{"formula": "amorphous Nb0.7Si0.3O2.35 on GaN", "xc": "ML-r2SCAN with hybrid band edges", "remark": "a learned potential made the glass; this method failed a lab check", "electron barrier from the semiconductor into the insulator [eV]": 1.02}